{"formula": "ScN(001) (rock salt structure)–Ir(001) interface", "xc": "ML-r2SCAN+rVV10 with HSE06 band edges", "electron barrier [eV]": 0.1}
{"formula": "Sr2TiO4(001) (K2NiF4 structure)–In(101) interface", "xc": "ML-r2SCAN+rVV10 with HSE06 band edges", "electron barrier [eV]": 0.3}
{"formula": "NaF(110) (rock salt structure)–Mo(110) interface", "xc": "ML-r2SCAN+rVV10 with HSE06 band edges", "electron barrier [eV]": 2.5}
{"formula": "La2SiO5(100) (X1 oxyorthosilicate structure)–Al3Sc(111) interface", "xc": "ML-r2SCAN+rVV10 with HSE06 band edges", "electron barrier [eV]": 2.1}
{"formula": "BeO(10−10) (wurtzite structure)–Cu(111) interface", "xc": "ML-r2SCAN+rVV10 with HSE06 band edges", "electron barrier [eV]": 5.3}
{"formula": "TiN(001) on Al2SiO5(001) (andalusite structure)", "xc": "ML-r2SCAN+rVV10 with HSE06 band edges", "electron barrier [eV]": 2.5}
{"formula": "TiN(001) on In2O3(0001) (corundum structure)", "xc": "ML-r2SCAN+rVV10 with HSE06 band edges", "electron barrier [eV]": -0.7}
{"formula": "BaSO4(100) (baryte structure)–In(101) interface", "xc": "ML-r2SCAN+rVV10 with HSE06 band edges", "electron barrier [eV]": 2.9}
{"formula": "Ir(111) on TeO2(101) (paratellurite structure)", "xc": "ML-r2SCAN+rVV10 with HSE06 band edges", "electron barrier [eV]": 2.0}
{"formula": "LaAlO3(11−20) (rhombohedral perovskite structure)–Sn(100) interface", "xc": "ML-r2SCAN+rVV10 with HSE06 band edges", "electron barrier [eV]": 1.4}
{"formula": "CuZn(110) on SiO2(101) (α-cristobalite structure)", "xc": "ML-r2SCAN+rVV10 with HSE06 band edges", "electron barrier [eV]": 4.0}
{"formula": "Sn(100) on NaCl(001) (rock salt structure)", "xc": "ML-r2SCAN+rVV10 with HSE06 band edges", "electron barrier [eV]": 3.1}
{"formula": "CaWO4(001) (scheelite structure)–Fe(110) interface", "xc": "ML-r2SCAN+rVV10 with HSE06 band edges", "electron barrier [eV]": 1.3}
{"formula": "Pt(001) on LiGaO2(010) (β-NaFeO2 structure)", "xc": "ML-r2SCAN+rVV10 with HSE06 band edges", "electron barrier [eV]": 2.1}
{"formula": "LaInO3(010) (orthorhombic perovskite structure)–Cd(0001) interface", "xc": "ML-r2SCAN+rVV10 with HSE06 band edges", "electron barrier [eV]": 1.6}
{"formula": "Hf-terminated SrHfO3(101) (orthorhombic perovskite structure)–Ta(110) interface", "xc": "ML-r2SCAN+rVV10 with HSE06 band edges", "electron barrier [eV]": 1.9}
{"formula": "Ga2O3(11−20) (corundum structure)–W(110) interface", "xc": "ML-r2SCAN+rVV10 with HSE06 band edges", "electron barrier [eV]": 0.4}
{"formula": "Al-terminated LiAlO2(101) (γ-LiAlO2 structure)–Ta(110) interface", "xc": "ML-r2SCAN+rVV10 with HSE06 band edges", "electron barrier [eV]": 2.6}
{"formula": "SnO2(110) (rutile structure)–W(110) interface", "xc": "ML-r2SCAN+rVV10 with HSE06 band edges", "electron barrier [eV]": -0.4}
{"formula": "Pb-terminated PbTiO3(100) (tetragonal perovskite structure)–NiAl(110) interface", "xc": "ML-r2SCAN+rVV10 with HSE06 band edges", "electron barrier [eV]": 1.0}
{"formula": "K(110) on BiOCl(001) (matlockite structure)", "xc": "ML-r2SCAN+rVV10 with HSE06 band edges", "electron barrier [eV]": -0.4}
{"formula": "SnO2(100) (rutile structure)–Rh(111) interface", "xc": "ML-r2SCAN+rVV10 with HSE06 band edges", "electron barrier [eV]": 0.2}
{"formula": "Cr(110) on LaInO3(010) (orthorhombic perovskite structure)", "xc": "ML-r2SCAN+rVV10 with HSE06 band edges", "electron barrier [eV]": 1.0}
{"formula": "TiN(001) on BaO-ended BaZrO3(001) (cubic perovskite structure)", "xc": "ML-r2SCAN+rVV10 with HSE06 band edges", "electron barrier [eV]": 0.6}